Estimated by a model fitted to DFT

{"formula": "HfO2", "sg": "Pca21", "case": "complex of Ta at a Hf site and a N_i interstitial", "xc": "surrogate HSE06", "neutral binding energy [eV]": 2.54}
{"formula": "4H-SiC", "sg": "P63mc", "case": "vacancy of Si next to interstitial vanadium (V, which isn't a vacancy)", "xc": "estimated DFT-HSE06", "association energy (EF at the CBM, positive if bound) [eV]": 4.29}